Machine-learning estimates, not calculations

[ML-r2SCAN+rVV10] BaPd (111) (Cmcm) deposited on PtCoO2 (01-12) (R-3m): work of separation W_sep = 1.71 J m⁻²
[ML-r2SCAN+rVV10] ZrB2 (0001) (P6/mmm) deposited on BaSiN2 (010) (Cmce) (remark: this method failed a lab check: work of separation): work of separation W_sep = 1.03 J m⁻²
[ML-r2SCAN+rVV10] Nb6C5 (110) (C2/m) deposited on Li2Se (111) (Fm-3m) (remark: this method failed a lab check: work of separation): work of separation W_sep = 1.58 J m⁻²
[ML-r2SCAN+rVV10] Rh (111) (Fm-3m) deposited on CaSc2O4 (001) (Pnma) (remark: this method failed a lab check: work of separation): work of separation W_sep = 1.57 J m⁻²
[ML-r2SCAN+rVV10] Pa-3 PdSb2(100) on Fm-3m MgO(100) (remark: this method failed a lab check: work of separation): work of separation W_sep = 0.41 J m⁻²
[ML-r2SCAN+rVV10] BaO (100) (Fm-3m) deposited on AlInN2 (010) (Pmc21) [wurtzite (10-10)]: work of separation W_sep = 1.07 J m⁻²
[ML-r2SCAN+rVV10] NiGe (001) (Pnma) deposited on Au (110) (Fm-3m): work of separation W_sep = 2.19 J m⁻²
[ML-r2SCAN+rVV10] Pnma Ir2Si(001) on Cmc21 Cs2S3(110) (remark: this method failed a lab check: work of separation): work of separation W_sep = 0.86 J m⁻²
[ML-r2SCAN+rVV10] ZrTe (10-11) (P-6m2) deposited on Bi2MgO6 (100) (P42/mnm) (remark: this method failed a lab check: work of separation): work of separation W_sep = 5.87 J m⁻²
[ML-r2SCAN+rVV10] PdCoO2 (0001) (R-3m) deposited on NdTe (100) (Fm-3m): work of separation W_sep = 3.66 J m⁻²
[ML-r2SCAN+rVV10] Pd3Te2 (010) (Cmcm) deposited on Zr3O (10-11) (R-3c): work of separation W_sep = 3.38 J m⁻²
[ML-r2SCAN+rVV10] Al (111) (Fm-3m) deposited on HfO2 (001) (P42/nmc) (remark: this method failed a lab check: work of separation): work of separation W_sep = 1.22 J m⁻²
[ML-r2SCAN+rVV10] La2BiO2 (101) (I4/mmm) deposited on ScSi (001) (Cmcm): work of separation W_sep = 1.42 J m⁻²
[ML-r2SCAN+rVV10] LiNbO2 (0001) (P63/mmc) deposited on FeAs2 (010) (Pnnm): work of separation W_sep = 0.89 J m⁻²
[ML-r2SCAN+rVV10] Fm-3m ScB12(110) on Pm-3m NdCd(110): work of separation W_sep = 3.33 J m⁻²
[ML-r2SCAN+rVV10] La2BiO2 (101) (I4/mmm) deposited on YSi2 (103) (I41/amd): work of separation W_sep = 1.1 J m⁻²
[ML-r2SCAN+rVV10] Pm-3m PbTiO3(100) on I-42m Cu2HgSiTe4(001): work of separation W_sep = 0.71 J m⁻²
[ML-r2SCAN+rVV10] TaAs (103) (I41md) deposited on ZrMo2 (110) (Fd-3m): work of separation W_sep = 3.5 J m⁻²
[ML-r2SCAN+rVV10] IrSi (010) (Pnma) deposited on HgIn (10-14) (R-3m): work of separation W_sep = 2.07 J m⁻²
[ML-r2SCAN+rVV10] Fm-3m GeTe(110) on R-3m CuAlO2(01-12): work of separation W_sep = 0.64 J m⁻²
[ML-r2SCAN+rVV10] Ir4Si5 (001) (P21/m) deposited on Cu3AsS4 (010) (Pmn21) (remark: this method failed a lab check: work of separation): work of separation W_sep = 2.1 J m⁻²
[ML-r2SCAN+rVV10] CaPdF6 (11-20) (R-3) deposited on BaTi2O5 (001) (C2): work of separation W_sep = 0.78 J m⁻²
[ML-r2SCAN+rVV10] Cd (0001) (P63/mmc) deposited on SrHg (110) (Pm-3m): work of separation W_sep = 1.28 J m⁻²
[ML-r2SCAN+rVV10] Pm-3n Mo3Si(111) on R-3m Y2C(0001): work of separation W_sep = 3.14 J m⁻²
[ML-r2SCAN+rVV10] F-43m GaAs(110) on P4/nmm AgLaOS(001): work of separation W_sep = 0.87 J m⁻²
[ML-r2SCAN+rVV10] ZnSnP2 (110) (I-42d) deposited on Sr2Ta2O7 (010) (Cmcm): work of separation W_sep = 0.8 J m⁻²
[ML-r2SCAN+rVV10] VIr3 (111) (Pm-3m) deposited on SrIn2P2 (0001) (P63/mmc) (remark: this method failed a lab check: work of separation): work of separation W_sep = 2.75 J m⁻²
[ML-r2SCAN+rVV10] Mo2B (001) (I4/mcm) deposited on BaMoO3 (100) (Pm-3m): work of separation W_sep = 4.61 J m⁻²
[ML-r2SCAN+rVV10] LiZn (100) (Fd-3m) deposited on Ni2B (101) (I4/mcm): work of separation W_sep = 2.89 J m⁻²
[ML-r2SCAN+rVV10] Fddd TiGe2(001) on P213 RhSi(111): work of separation W_sep = 3.3 J m⁻²
[ML-r2SCAN+rVV10] P6/mmm LaCu2(0001) on I-42d AgAlTe2(110) (remark: this method failed a lab check: work of separation): work of separation W_sep = 1.46 J m⁻²
[ML-r2SCAN+rVV10] ScAlN2 (110) (Pmc21) [wurtzite (10-10)] deposited on SrCN2 (01-12) (R-3m): work of separation W_sep = 1.26 J m⁻²